# Estimates from a network trained on simulations for materials that may not exist (not first-principles results)

Crystal; Symmetry; Theory; Hole mass [m0]
As2 Ge18 H24 K2 O8; P-1, #2; ML-r2SCAN+rVV10; 2.37
C5H12Cl2N4OZn; P-1, #2; ML-r2SCAN+rVV10; 9.0
Ni3In2O6; C2/c; ML-r2SCAN+rVV10; 3.08
Cs5Ba2SmP4; C2/c; ML-r2SCAN+rVV10; 1.66
cesium bismuth chloride (Cs3Bi2Cl9); I-4, #82; ML-r2SCAN+rVV10; 1.18
Cs5 F1 Ge4 O16 Pr4; I-4, #82; ML-r²SCAN; 13.3
Ru-Mg compound RuMg; P-4n2, #118; ML-r²SCAN; 0.95
lanthanum chromium oxide (La6CrO12); R-3, #148; ML-r²SCAN; 5.1
Ba2LuUO6; Fm-3m; ML-r2SCAN+U; 14.7
calcium zinc oxide (CaZn7O8); Cm, #8; ML-r²SCAN; 2.61
Na4ZrMo2W2O16; P3; ML-r²SCAN; 10.6
C11H11IN4O; P-1, #2; ML-r2SCAN+rVV10; 6.8
Br1 Cs2 I5 U1; Cm, #8; ML-r2SCAN+U; 5.7
C24H26Cl2I4O12; P2/c, #13; ML-r2SCAN+rVV10; 5.9
Co1 Li4 O6 Si1; C2, #5; ML-r2SCAN+U; 3.03
lithium bismuth oxide (Li5BiO5); C2/m, #12; ML-r²SCAN; 2.21